# ML estimates for known or invented materials (not first-principles results)

| formula | space group | functional | elastic constant (C33) [GPa] |
|---|---|---|---|
| orthorhombic Y9Er3Sc3Fe16Te | Cmc2_1 | ML-r²SCAN | 121 |
| monoclinic In4Pt2Ga3 | C2/m | ML-r²SCAN | 122 |
| triclinic Ru8H8O4Co | P-1 | ML-r²SCAN+rVV10 | 249 |
| tetragonal SrCaPd5Sb2 | P4/mmm | ML-r²SCAN | 108 |
| orthorhombic Dy2TmFe2Ge3Ru | Pnma | ML-r²SCAN | 180 |
| tetragonal Zn3CoN2F | P4/mmm | ML-r²SCAN | 239 |
| triclinic Cu5Au4Ga | P-1 | ML-r²SCAN | 193 |
| trigonal LaY3Cu3AsP2S6 | P3m1 | ML-r²SCAN | 121 |
| tetragonal Ba3Sr3Li12Nb4O22 | P4/mmm | ML-r²SCAN | 168 |
| rhombohedral V4Nb3Pd6 | R-3m | ML-r²SCAN | 302 |
| tetragonal Y2AgMg | P4/mmm | ML-r²SCAN | 73 |
| rhombohedral CaSrIrCu | R3m | ML-r²SCAN+rVV10 | 43 |